# ML estimates for real and hypothetical materials (not calculations)

Mg2FeSb3O11 (space group P-1) | ML-r2SCAN+U | density 5.68 g cm⁻³
YMgAlSiO6 (space group Ibca) | ML-r2SCAN | hole DOS mass mdh 6.2 m₀
tetragonal Bi2Mn3Ti2Ca2P6O28 (space group I-4) | ML-r2SCAN+U | B 104 GPa
monoclinic Mg2Sr4N3 (space group C2/c) | ML-r2SCAN+rVV10 | universal elastic anisotropy index 2.01
triclinic PtSi3P2 (space group P1) | ML-r2SCAN | C12 81 GPa
monoclinic CaTlBrF2 (space group P2_1/m) | ML-r2SCAN | r2SCAN band gap without spin-orbit coupling 4.18 eV
orthorhombic PtMgO3 (space group Ccc2) | ML-r2SCAN+U | electron m* (∥ c) 1.51 m₀
tetragonal ZnV2Hf2Sr3O13 (space group I4_1/a) | ML-r2SCAN + spin-orbit coupling | band gap Eg including spin-orbit coupling (r2SCAN) 3.00 eV
SrV2O6 (space group P-1) | ML-r2SCAN | C44 37.1 GPa
trigonal Ca2Al2GeBi2O12 (space group P3_121) | ML-r2SCAN | refractive index n 1.96
triclinic In4Sr6Te3S9 (space group P1) | ML-r2SCAN+rVV10 shifted to the HSE06 gap | refractive index n in the crystallographic c direction at λ = 589 nm 2.56
rhombohedral NbNaBaSO7 (space group R-3c) | ML-r2SCAN | C13 39 GPa
tetragonal Cu2Pt2Ni2MnTi (space group P-4m2) | ML-r2SCAN | imaginary part of the interband dielectric function at 5 eV 6.97
hexagonal CdRbSb (space group P6_3/mmc) | ML-r2SCAN+rVV10 | universal elastic anisotropy index 1.04
orthorhombic CuHo2KSe4 (space group Cmcm) | ML-r2SCAN+rVV10 | shear wave velocity 2.20 km s⁻¹
CaSn3F12 (space group Pbam) | ML-r2SCAN | glass limit of κ_lat 0.651 W/mK
monoclinic ReLi5O6 (space group C2/m), point defect W_Re, in the growth limit that most favours this defect | ML-r2SCAN with HSE06 band edges (remark: further charges may be stable) | defect formation energy at the valence band maximum (q = -1) 2.31 eV
orthorhombic Sn3GeO8 (space group Immm), point defect F_O, in the growth limit that most favours this defect | ML-r2SCAN with HSE06 band edges (remark: further charges may be stable) | defect formation energy at the valence band maximum (q = 0) 0.40 eV
hexagonal Ga3CuRh2Mg3 (space group P-62m) | ML-r2SCAN | imaginary part of the interband dielectric function at 2 eV 12.8
tetragonal Ga2Co2Ta3 (space group I4/mmm) | ML-r2SCAN | volume-specific absorption cross-section σ_abs/V of a small sphere in H₂O (400–700 nm) 10.7 μm²/μm³
AgMg(110) coating on SrO-terminated SrTiO3(001) | ML-r2SCAN+rVV10 (remark: this method failed a lab check) | contact angle θ 102 °
orthorhombic ThScAgS4 (space group Imma), for T = 300 K | ML-r2SCAN | c-axis lattice thermal conductivity 2.10 W/mK
monoclinic Ga6Sc4Tm2O15F6 (space group C2/c) | ML-r2SCAN | vibrational Helmholtz free energy at 50 K 65.9 meV atom⁻¹
orthorhombic Zr3SiSbS (space group Cmmm) | ML-r2SCAN | total DOS at the Fermi energy 0.399 per eV per atom